Estimates from a network trained on simulations for real and hypothetical materials:

glassy Ta2O5/BaO-doped TiO2 (13.6 mol% Ta2O5 and 5.7 mol% BaO)
functional: ML-r2SCAN+rVV10
remark: a learned potential made the glass
mass density (ρ): 5.2 g/cm^3

amorphous Si45Hf39Al16 oxide
functional: ML-r2SCAN+rVV10
remark: a learned potential made the glass
mass density (ρ): 5.1 g/cm^3